Neural-network predictions for materials that may not exist:

When tetragonal ordered Sr1.5Ca0.5Be3InSi4 (P4/nmm, tetragonal) is calculated with ML-r2SCAN, the ε_2 at 1.25 eV excluding the intraband (Drude) term is 9.9.

When Al4Ga2Cu2Pt11 (R3) is calculated with ML-r2SCAN, the ε_2 at 1.25 eV excluding the intraband (Drude) term is 34.9.

We ran ML-r2SCAN on HfCu6Zn (P-6m2) and found that its ε_2 at 1.25 eV excluding the intraband (Drude) term is 31.1.

We ran ML-r2SCAN on Mg14Ir3Rh3 (F-43m) and found that its ε_2 at 1.25 eV excluding the intraband (Drude) term is 30.0.